Estimated by a model fitted to DFT

According to ML-estimated r2SCAN, the -1 state of interstitial N atoms in Al2O3 (R-3c) (corundum) has a migration energy of 1.77 eV.